Rough figures, taken from calculations and perturbed at random.

The short answer is that the approximate r²SCAN ΔE relative to the closest pair (lowest found, q = 0, d = 4.8 Å) for a C-on-As substitution complexed with a Si-on-In substitution in CuAu-I ordered In0.5Ga0.5As (P-4m2, No. 115, ordered mixed crystal) (remark: C_As–Si_In(0) can rearrange into a lower defect) is about -0.01 eV.
For a N-on-O substitution complexed with a Ta-on-Hf substitution in polar orthorhombic hafnium oxide (Pca2_1, No. 29), the ΔE relative to the closest pair (lowest found, q = 0, d = 4.22 Å) at the approximate r²SCAN level of theory is 0.3 eV.
We report the approximate r²SCAN ΔE relative to the closest pair (lowest found, q = +1, d = 4.01 Å) for a substitutional Bi dopant complexed with a substitutional Sn dopant in Ge (germanium) as 0.28 eV.
For a Be-on-Ga substitution complexed with a Ca-on-Ga substitution in GaN (gallium nitride), the ΔE relative to the closest pair (lowest found, q = -2, d = 4.5 Å) at the approximate r²SCAN level of theory is about -0.1 eV.
For a Nb-on-Mo substitution complexed with a vacant S site in 2H-molybdenum disulfide, approximate r²SCAN gives the ΔE relative to the closest pair (lowest found, q = -1, d = 5.08 Å) as -0.14 eV.
With the approximate r²SCAN functional, the ΔE relative to the closest pair (lowest found, q = -2, d = 4.64 Å) for F on O's site next to a vacancy of La in rhombohedral LaAlO3 (R-3c) works out to about 0.32 eV.
Question: For a substitutional As dopant complexed with a substitutional N dopant in cubic C (carbon) (Fd-3m, No. 227), what is the ΔE relative to the closest pair (lowest found, q = +2, d = 3.56 Å) in approximate r²SCAN? Answer: -0.06 eV.
The ΔE relative to the closest pair (lowest found, q = +2, d = 4.31 Å) that approximate r²SCAN assigns to a F-on-O substitution complexed with a Nb-on-Zr substitution in monoclinic zirconia (P2_1/c, No. 14) is about -0.1 eV.
